{"compound": "Al₂V₂O₇", "space_group": "C2/m", "method": "ML-r2SCAN+U", "average electron effective mass [mₑ]": 3.1}
{"compound": "orthorhombic perovskite LaCrO₃", "method": "ML-r2SCAN+U", "average electron effective mass [mₑ]": 1.14}